Approximate values from a learned model for real and hypothetical materials (not first-principles results):

- R-3m Ba3V2O8(01-12) on P42/mnm SnO2(100), fit 2: ML-r²SCAN+rVV10 with HSE06 band edges E_v(Ba₃V₂O₈) - E_v(SnO₂) 0.63 eV
- In2Ag3Sn6Bi9Sb2 [Imm2], (100) surface: ML-BEEF-vdW, on RPBE's structures S adsorption energy (BEEF-vdW) -0.25 eV
- a-Ga₇₃Si₅As₂₂ (at.%): ML-r²SCAN+D3 (remark: a learned potential made the glass) formation energy E_f -0.44 eV atom⁻¹
- melt-quenched amorphous Al₀.₆₁Hf₀.₃₉O₀.₆₇₈N₀.₆₇₈: ML-r²SCAN+rVV10 (remark: a learned potential made the glass) E-modulus 174 GPa
- La36W5SeO72 [P-1]: ML-DFT (r2SCAN) electron effective mass m* 6.4 m₀
- NaLu3Si2O9 [P21/c]: ML-DFT (r2SCAN) electron effective mass m* 0.48 m₀
- AlZn3Fe3Au [Cmmm], neutral Al vacancy, Al-rich: ML-r²SCAN+rVV10 formation enthalpy 1.79 eV
- HgCd₂BeTe₄ [P2₁, monoclinic], Zr atom occupying a Be lattice site (Zr(Be)): ML-r²SCAN+rVV10 with HSE06 band edges (remark: further charges may be stable) E(+1/0) - E_VBM 1.25 eV
- Cs₂K₃I₅O₂₀ [I4₁/a, tetragonal]: ML-hybrid DFT (HSE06) electronic contribution to the dielectric constant 2.62
- C₂₂H₂₈N₂O₆ [Cm, monoclinic]: ML-hybrid DFT (HSE06) electronic contribution to the dielectric constant 2.69
- Lu₂WO₆ [P2₁2₁2₁, orthorhombic], Tm atom occupying a W lattice site (Tm(W)): ML-r²SCAN with HSE06 band edges (remark: further charges may be stable; 4f levels left out) E(0/−1) - E_VBM 1.46 eV
- interface between CuZn(110) and SrO-ended cubic perovskite-type SrTiO₃(001): ML-r²SCAN+rVV10 with HSE06 band edges n-type SBH 1.07 eV
- cubic NbFeSb(100)/tetragonal MoO₂(100), coincidence cell 2: ML-r²SCAN+rVV10 (remark: this method failed a lab check) work of separation 2.03 J m-2
- TbSe₃ [Cmcm, orthorhombic], terbium–selenium anti-site defect pair, charge: 0: ML-r²SCAN+rVV10 ΔE for site exchange of a nearby atom pair 2.86 eV
- SmBO3 [R32], Ti on Sm's site: ML-r²SCAN with HSE06 band edges (remark: further charges may be stable; 4f levels left out) E(0/−1) - E_VBM 5.07 eV
- Ba₈NiB₆N₁₂ [Fd-3m, cubic]: ML-hybrid DFT (HSE06) predicted band-gap energy 2.53 eV
- CdInGaTeSe₃ [P1, triclinic], temperature: 300 K: ML-r²SCAN+rVV10 phonon thermal conductivity of the isotopically pure crystal 3.6 W m⁻¹ K⁻¹
- KRu₂In₉ [P6/mmm, hexagonal]: ML-DFT (r2SCAN) modulus of rigidity 29.1 GPa
- YCl₆F₂ [P2₁/c, monoclinic]: ML-hybrid DFT (HSE06) predicted band-gap energy 1.44 eV
- melt-quenched amorphous Si₀.₇₁Ta₀.₂₉O₁.₈₆₈N₀.₁₈₅: an ML model of a learned potential ρ 3.72 g/cm³
- Hf₂Rh₅PdB [R3m, rhombohedral]: ML-r²SCAN, quasi-harmonic to first order direction-averaged linear expansion coefficient α_L(300 K) computed with the r2SCAN functional 8.2 10⁻⁶/K
- orthorhombic La₃TaO₇(001)/tetragonal SrZnF₄(101): ML-r²SCAN+rVV10 with HSE06 band edges E_v(La₃TaO₇) - E_v(SrZnF₄) 2.78 eV
- Sc2CrRh5Si2 [P4/mbm]: ML-DFT (r2SCAN) modulus of rigidity 83 GPa
- EuCaB₅O₁₀ [P2₁/c, monoclinic]: ML-DFT (r2SCAN) (remark: without LO-TO splitting) highest Γ-point phonon frequency 1475 cm-1